melt-quenched amorphous Zr91H9 (ρ = 2.375 g/cm³) by ML-r2SCAN+rVV10 (remark: a learned potential made the glass) → formation energy per atom 0.09 eV atom⁻¹
Mo(B) alloy at 500 K by ML-DFT (r2SCAN) → segregation free energy at grain boundaries (ΔF_seg) -2.97 eV
amorphous Zr33Nb24Co23Sc20 oxide by ML-DFT (r2SCAN) (remark: a learned potential made the glass) → low-frequency dielectric constant 21.5
tetragonal O24Ra7SrTi8 in I4mm, Ra vacancy diffusion, ion charge: 2, path: the easiest by ML-HSE06 on a learned potential's paths → migration energy ΔE_m 4.11 eV
tetragonal BaSc4Zr3 in P4/mmm by ML-r2SCAN+rVV10 → predicted electronic band gap 0.00 eV
cubic Na2O in Fm-3m, (111)-oriented surface by ML-r2SCAN+rVV10 → surface energy γ 0.52 J/m^2
triclinic AuO3Se in P-1, (001)-oriented surface, from the bulk band edges by ML-hybrid DFT (HSE06) → ionization potential (IP) 6.86 eV
ZnSiSb2 in I-42d, (110) surface, from the bulk band edges by ML-r2SCAN+rVV10 → ionization potential (IP) 4.73 eV
TbMgB5O10 in P21/c, (101) surface, from the bulk band edges by ML-r2SCAN+U (remark: 4f levels left out) → ionization potential (IP) 7.65 eV
monoclinic La4NiTe7 in C2/m by ML-hybrid DFT (HSE06) → predicted electronic band gap 0.18 eV
tetragonal Be2C3Si2 in P42/nmc, (001)-oriented surface by ML-DFT (r2SCAN) → ionization potential (IP) 3.46 eV
cubic SrN2O6(110)/tetragonal MgH2(110), lattice match 4 by ML-r2SCAN+rVV10 (remark: this method failed a lab check) → separation work 0.66 J/m^2